Machine-learning estimates, not calculations

- NaHF2(01-12)/cubic CsPbBr3(110) stack: surrogate r2SCAN+rVV10 work of separation W_sep 0.28 J m⁻²
- P4/mmm TiAl(001) on Cmcm CrB(111): surrogate r2SCAN+rVV10 work of separation W_sep 4.92 J m⁻²
- YH2(111)/AgGaS2(110) stack: surrogate r2SCAN+rVV10 (remark: this method failed a lab check: work of separation) work of separation W_sep 1.41 J m⁻²
- CaTi2O4(001)/Ta2Si(112) stack: surrogate r2SCAN+rVV10 work of separation W_sep 2.54 J m⁻²
- Pnnm NiSb2(010) on I41/amd TiO2(112): surrogate r2SCAN+rVV10 (remark: this method failed a lab check: work of separation) work of separation W_sep 0.34 J m⁻²
- P63/mmc Ru(0001) on P-3m1 Co2AlSi2(0001): surrogate r2SCAN+rVV10 work of separation W_sep 4.35 J m⁻²
- RbPrSe2(10-11)/KPrS2(10-14) stack: surrogate r2SCAN+rVV10 work of separation W_sep 0.37 J m⁻²
- Gd3BiO3(001)/CdCl2(0001) stack: surrogate r2SCAN+rVV10 work of separation W_sep 0.48 J m⁻²